Surrogate-model predictions

## bixbyite indium(III) oxide (space group Ia-3, #206), defect pair of a Nb substitutional on In and a Mo substitutional on In
ML-predicted HSE06 results
remark: shallow levels aren't counted
transition level (5+/4+) below Ec: 1.48 eV

## diamond cubic silicon, defect pair of a Na interstitial and a Li interstitial
surrogate HSE06 results
E_bind (energy released on pairing) for (Li_i-Na_i)^{×} from Li_i^{•} + Na_i^{•} + 2 e⁻: 0 eV